Crystal & Method & Remark & Formation energy relative to the pure elements [eV atom⁻¹] \\
\hline
melt-quenched amorphous Ir$_{53}$K$_{26}$Co$_{13}$Si$_8$ & ML-r2SCAN meta-GGA & a learned potential made the glass & 0.05 \\
amorphous Zr77Bi23 oxide & ML-r²SCAN+rVV10 & a learned potential made the glass & -3.19 \\
glassy Ge$_{45}$Si$_{22}$Se$_{33}$ & ML-r²SCAN+rVV10 & a learned potential made the glass & -0.04 \\
glassy Zr$_{57}$N$_{33}$H$_{10}$ (mass density 2.552 g cm⁻³) & ML-r²SCAN+rVV10 & a learned potential made the glass & -1.15 \\
glassy Al$_{0.69}$Ba$_{0.23}$B$_{0.08}$O$_{1.095}$N$_{0.193}$ & ML-r²SCAN+rVV10 & a learned potential made the glass & -2.89 \\
glassy 48.6In$_2$O$_3$·38.3P$_2$O$_5$·13.1GeO$_2$ & ML-r²SCAN+rVV10 & a learned potential made the glass & -2.15 \\
glassy Ga$_{49}$Hf$_{16}$Te$_{35}$ & ML-r²SCAN+rVV10 & a learned potential made the glass & -0.27 \\
amorphous Co65Ga20Zr15 & ML-r2SCAN meta-GGA & a learned potential made the glass & -0.10 \\
amorphous Si80H5N8B7 at 2.429 g/cm³ & ML-r²SCAN+rVV10 & a learned potential made the glass & 0.14 \\
melt-quenched amorphous Fe$_{66}$Zr$_{10}$B$_{24}$ & ML-r2SCAN meta-GGA & a learned potential made the glass & -0.04 \\
amorphous La72Si28 oxide & ML-r²SCAN+rVV10 & a learned potential made the glass & -3.57 \\
amorphous Se55Hf31Ga14 oxide & ML-r²SCAN+rVV10 & a learned potential made the glass & -2.02 \\
amorphous Al51Si27Ge22 oxide & ML-r²SCAN+rVV10 & a learned potential made the glass & -2.75 \\
amorphous Fe72Hf28 & ML-r2SCAN meta-GGA & a learned potential made the glass & 0.00 \\
glassy Ge$_{19}$Te$_{64}$Se$_{17}$ & ML-r²SCAN+rVV10 & a learned potential made the glass & 0.02 \\
glassy Zr$_{71}$Cr$_{17}$Se$_6$H$_6$ (mass density 2.713 g cm⁻³) & ML-r²SCAN+rVV10 & a learned potential made the glass & 0.02 \\
amorphous Sn71Ge22Mg7 oxide & ML-r²SCAN+rVV10 & a learned potential made the glass & -1.78 \\
amorphous Te73Zn27 oxide & ML-r²SCAN+rVV10 & a learned potential made the glass & -1.20 \\
glassy Al$_{0.6}$Si$_{0.4}$O$_{1.154}$N$_{0.364}$ & ML-r²SCAN+rVV10 & a learned potential made the glass & -2.60 \\
glassy La$_{47}$N$_{53}$ (mass density 2.818 g cm⁻³) & ML-r²SCAN+rVV10 & a learned potential made the glass & -1.41 \\
amorphous Mo83Ca17 oxide & ML-r²SCAN+rVV10 & a learned potential made the glass & -2.43 \\
amorphous Sb17Ge15Se43Te25 & ML-r²SCAN+rVV10 & a learned potential made the glass & -0.11 \\
glassy 32.5Ta$_2$O$_5$·27.8ZrO$_2$·21.2GeO$_2$·18.5TiO$_2$ & ML-r²SCAN+rVV10 & a learned potential made the glass & -2.99 \\
glassy 72.2In$_2$O$_3$·13Al$_2$O$_3$·14.8SiO$_2$ & ML-r²SCAN+rVV10 & a learned potential made the glass & -2.08 \\